compound & space group & system & theory & remark & ε(0/+1) − E$_{v}$ [eV] \\
\hline
beta-ZrMo$_{2}$O$_{8}$ & - & Mo on the Zr site (MoZr) & ML-hybrid DFT (HSE06) & further charges may be stable & 2.89 \\
Hf3O3N2 & Cm & O vacancy & ML-hybrid DFT (HSE06) & further charges may be stable & 2.90 \\
monoclinic S$_{6}$H$_{4}$CsNO$_{3}$ & No. 14 & H vacancy (VH) & ML-hybrid DFT (HSE06) & further charges may be stable & 1.18 \\
monoclinic Cs$_{2}$ZnBi$_{2}$Te$_{6}$Pb$_{4}$ & No. 9 & Cs vacancy (VCs) & ML-hybrid DFT (HSE06) & further charges may be stable & 0.07 \\
triclinic In(SeO$_{3}$)(OH) & No. 2 & N-on-O substitution (NO) & ML-hybrid DFT (HSE06) & further charges may be stable & 1.33 \\
MgZnSe2 & P-4m2 & Zn on Se's site & ML-DD-RSH-CAM & further charges may be stable & 2.52 \\
hexagonal Ca$_{2}$CuF$_{8}$ & No. 188 & Ca vacancy (VCa) & ML-DD-RSH-CAM & further charges may be stable & 1.83 \\
cubic BaCd$_{3}$O$_{4}$ & No. 215 & Zr-on-Ba substitution (ZrBa) & ML-hybrid DFT (HSE06) & further charges may be stable & 1.81 \\
monoclinic Mg$_{2}$Si$_{2}$AsP$_{3}$ & No. 5 & Nb-on-Si substitution (NbSi) & ML-hybrid DFT (HSE06) & further charges may be stable & 0.86 \\
PrInO$_{3}$ perovskite & - & S-on-O substitution (SO) & ML-r²SCAN with HSE06 band edges & further charges may be stable; 4f levels left out & 1.14 \\
orthorhombic MgTiN$_{2}$ & No. 33 & C-on-N substitution (CN) & ML-hybrid DFT (HSE06) & further charges may be stable & 0.78 \\
MgSnO3 & R3c & Pt on Mg's site & ML-hybrid DFT (HSE06) & further charges may be stable & 3.28 \\